rhombohedral Ba2BiSbO6(10-14) deposited on hexagonal CaIn2P2(0001)
functional: ML-r2SCAN+rVV10 with HSE06 band edges
valence offset (film less substrate): -1.67 eV

Pnma YCuS2(100) on Fm-3m CaF2(111)
functional: ML-r2SCAN+rVV10 with HSE06 band edges
valence offset (film less substrate): 4.92 eV

cubic PbS(100) deposited on orthorhombic Li2PdO2(001)
functional: ML-r2SCAN+rVV10 with HSE06 band edges
valence offset (film less substrate): 1.11 eV

tetragonal SrO2(001) deposited on orthorhombic Al2TiO5(010)
functional: ML-r2SCAN+rVV10 with HSE06 band edges
valence offset (film less substrate): 2.29 eV

hexagonal MoTe2(0001) deposited on cubic GaAs(110)
functional: ML-r2SCAN+rVV10 with HSE06 band edges
valence offset (film less substrate): 0.02 eV

hexagonal TlInS2(0001) deposited on rhombohedral RbErO2(0001)
functional: ML-r2SCAN+rVV10 with HSE06 band edges
remark: 4f levels left out
valence offset (film less substrate): 1.65 eV

monoclinic SrSiO3(10-1) deposited on cubic CeO2(110)
functional: ML-r2SCAN+rVV10 with HSE06 band edges
valence offset (film less substrate): -0.91 eV

R-3c Fe2O3(01-12) on P21/m PbTi3O7(001)
functional: ML-r2SCAN+rVV10 with HSE06 band edges
valence offset (film less substrate): -0.13 eV

tetragonal GeO2(101) deposited on tetragonal LaCuOSe(101)
functional: ML-r2SCAN+rVV10 with HSE06 band edges
valence offset (film less substrate): -2.94 eV

hexagonal MoTe2(0001) deposited on monoclinic BiVO4(010)
functional: ML-r2SCAN+rVV10 with HSE06 band edges
valence offset (film less substrate): 2.34 eV

monoclinic BiVO4(010) deposited on PbFCl-type BaHCl(001)
functional: ML-r2SCAN+rVV10 with HSE06 band edges
valence offset (film less substrate): -1.24 eV

rhombohedral Ba2NF(0001) deposited on rhombohedral Ba3Nb2O8(0001)
functional: ML-r2SCAN+rVV10 with HSE06 band edges
valence offset (film less substrate): 3.68 eV

cubic SnTe(110) deposited on orthorhombic CaTiO3(001), lattice match 2
functional: ML-r2SCAN+rVV10 with HSE06 band edges
valence offset (film less substrate): 3.70 eV

monoclinic BiO2(111) deposited on cubic BeSe(111)A
functional: ML-r2SCAN+rVV10 with HSE06 band edges
valence offset (film less substrate): -1.29 eV

cubic ZrO2(111) deposited on monoclinic Ga2Se3(010)
functional: ML-r2SCAN+rVV10 with HSE06 band edges
valence offset (film less substrate): -2.62 eV

Cmc21 Cs2Se3(010) on R3m MoS2(0001)
functional: ML-r2SCAN+rVV10 with HSE06 band edges
valence offset (film less substrate): 0.59 eV

rhombohedral Ba3W2O9(11-23) deposited on tetragonal AlInAs2(112) [zincblende (110)]
functional: ML-r2SCAN+rVV10 with HSE06 band edges
valence offset (film less substrate): -3.58 eV

rhombohedral Al2O3(01-12) deposited on trigonal Te(10-10)
functional: ML-r2SCAN+rVV10 with HSE06 band edges
valence offset (film less substrate): -3.31 eV

cubic Mg2Ge(110) deposited on orthorhombic CaCl2(110)
functional: ML-r2SCAN+rVV10 with HSE06 band edges
valence offset (film less substrate): 4.97 eV

P42/ncm AuBr(001) on P-3m1 MgI2(0001)
functional: ML-r2SCAN+rVV10 with HSE06 band edges
valence offset (film less substrate): 1.01 eV

tetragonal Cu2CdSnS4(001) deposited on tetragonal Cu2ZnSnSe4(100)
functional: ML-r2SCAN+rVV10 with HSE06 band edges
valence offset (film less substrate): 0.24 eV

zinc-blende ZnTe(100) deposited on orthorhombic BaTiO3(100)
functional: ML-r2SCAN+rVV10 with HSE06 band edges
valence offset (film less substrate): 2.92 eV

rhombohedral MgCN2(01-12) deposited on cubic PbS(110)
functional: ML-r2SCAN+rVV10 with HSE06 band edges
valence offset (film less substrate): -1.57 eV

cubic ZrOS(110) deposited on cubic MnSe(100)
functional: ML-r2SCAN+rVV10 with HSE06 band edges
valence offset (film less substrate): -1.95 eV